Y3Co/a-HfO2 interface by ML-r²SCAN (remark: a learned potential made the glass; this method failed a lab check) => EWF 3.3 eV
Lu3Y/a-SiO2 interface by ML-r²SCAN (remark: a learned potential made the glass; this method failed a lab check) => EWF 3.3 eV
crystalline Ir3Zr on amorphous Al2O3 with 4.5 O/nm² between them by ML-r²SCAN (remark: a learned potential made the glass; this method failed a lab check) => EWF 4.9 eV
crystalline W3Ru/a-SiO2 interface by ML-r²SCAN (remark: a learned potential made the glass; this method failed a lab check) => EWF 4.4 eV
largely disordered CaZr/a-HfSiO4 interface by ML-r²SCAN (remark: a learned potential made the glass; this method failed a lab check) => EWF 3.6 eV
Mn3Pd/a-ZrO2 interface, with 2 O/nm² at the interface by ML-r²SCAN (remark: a learned potential made the glass; this method failed a lab check) => EWF 4.4 eV
NiCo/a-HfO2 interface by ML-r²SCAN (remark: a learned potential made the glass; this method failed a lab check) => EWF 4.3 eV
MgTa/a-ZrO2 interface by ML-r²SCAN (remark: a learned potential made the glass; this method failed a lab check) => EWF 3.5 eV